{"compound": "Be3Sb2P4", "space_group": "P21, monoclinic", "method": "ML-r2SCAN+rVV10 shifted to the HSE06 gap", "zero-frequency electronic refractive index": 3.33}
{"compound": "magnesium hexafluorogermanate (MgGeF6)", "space_group": "R-3, rhombohedral", "method": "ML-r2SCAN+U shifted to the HSE06 gap", "zero-frequency electronic refractive index": 1.404}
{"compound": "C5H8N6OS2", "space_group": "P21/m, monoclinic", "method": "ML-r2SCAN+rVV10 shifted to the HSE06 gap", "zero-frequency electronic refractive index": 1.83}
{"compound": "silver dicyanamide (AgC2N3)", "space_group": "Cmc21, orthorhombic", "method": "ML-r2SCAN+rVV10 shifted to the HSE06 gap", "zero-frequency electronic refractive index": 1.99}
{"compound": "Na3OI", "space_group": "Pm-3m, cubic", "method": "ML-r2SCAN shifted to the HSE06 gap", "zero-frequency electronic refractive index": 1.80}
{"compound": "C12H14Br2N2Ba", "space_group": "C2/c, monoclinic", "method": "ML-r2SCAN+rVV10 shifted to the HSE06 gap", "zero-frequency electronic refractive index": 1.75}
{"compound": "Mg15ZnS16 (magnesium zinc sulfide)", "space_group": "Cmm2, orthorhombic", "method": "ML-r2SCAN shifted to the HSE06 gap", "zero-frequency electronic refractive index": 1.98}
{"compound": "GeHfFe2O7", "space_group": "C2, monoclinic", "method": "ML-r2SCAN shifted to the HSE06 gap", "zero-frequency electronic refractive index": 1.98}
{"compound": "KSr6La3Tl2Se12", "space_group": "P2/m", "method": "ML-r2SCAN+rVV10 shifted to the HSE06 gap", "zero-frequency electronic refractive index": 2.36}
{"compound": "Bi6TiO8(PO4)2", "space_group": "C2", "method": "ML-r2SCAN shifted to the HSE06 gap", "zero-frequency electronic refractive index": 2.14}
{"compound": "SrAg2HfF8 (strontium silver hafnium fluoride)", "space_group": "Pmmm, orthorhombic", "method": "ML-r2SCAN shifted to the HSE06 gap", "zero-frequency electronic refractive index": 1.586}
{"compound": "AgPdRhF6", "space_group": "Pc", "method": "ML-r2SCAN shifted to the HSE06 gap", "zero-frequency electronic refractive index": 2.05}
{"compound": "C7H10Ti2O", "space_group": "Pca21", "method": "ML-r2SCAN+rVV10 shifted to the HSE06 gap", "zero-frequency electronic refractive index": 1.99}
{"compound": "Ca3GeTe4", "space_group": "Cmmm", "method": "ML-r2SCAN+rVV10 shifted to the HSE06 gap", "zero-frequency electronic refractive index": 2.89}
{"compound": "NaKH6 (sodium potassium hydride)", "space_group": "R-3, rhombohedral", "method": "ML-r2SCAN shifted to the HSE06 gap", "zero-frequency electronic refractive index": 1.545}
{"compound": "LiPr3Ti4O13 (lithium praseodymium titanium oxide)", "space_group": "P-1, triclinic", "method": "ML-r2SCAN shifted to the HSE06 gap", "zero-frequency electronic refractive index": 2.16}
{"compound": "Pb2I3Cl", "space_group": "C2/m, monoclinic", "method": "ML-r2SCAN+rVV10 shifted to the HSE06 gap", "zero-frequency electronic refractive index": 2.32}
{"compound": "UGeCl6", "space_group": "P21/m", "method": "ML-r2SCAN+U+rVV10 shifted to the HSE06 gap", "zero-frequency electronic refractive index": 1.92}
{"compound": "In2SiTe", "space_group": "I-42d, tetragonal", "method": "ML-r2SCAN+rVV10 shifted to the HSE06 gap", "zero-frequency electronic refractive index": 3.39}
{"compound": "Fe3O2(O2)3", "space_group": "R-3, rhombohedral", "method": "ML-r2SCAN shifted to the HSE06 gap", "zero-frequency electronic refractive index": 2.77}
{"compound": "Ba4SrTe5 (barium strontium telluride)", "space_group": "R-3m, rhombohedral", "method": "ML-r2SCAN+rVV10 shifted to the HSE06 gap", "zero-frequency electronic refractive index": 2.33}
{"compound": "Ac2SiBr2", "space_group": "R-3m, rhombohedral", "method": "ML-r2SCAN+rVV10 shifted to the HSE06 gap", "zero-frequency electronic refractive index": 3.05}
{"compound": "Li3V(SO4)3", "space_group": "P-1", "method": "ML-r2SCAN+U shifted to the HSE06 gap", "zero-frequency electronic refractive index": 1.61}
{"compound": "Li6Mg4GaAg7F24", "space_group": "P21, monoclinic", "method": "ML-r2SCAN shifted to the HSE06 gap", "zero-frequency electronic refractive index": 1.561}